formula, symmetry, method, mean imaginary dielectric constant ε₂ due to interband transitions at wavelengths of 800 to 2500 nm
ScGe₅Al₄, "P3m1, #156", ML-r²SCAN, 18.5
Ni2Pd, Immm, ML-r²SCAN, 39.1
Cd₃Pt₂Zn intermetallic, "Cmmm, #65", ML-r²SCAN, 30.1
SrPt₂ intermetallic, "I4₁/amd, #141", ML-r²SCAN, 28.7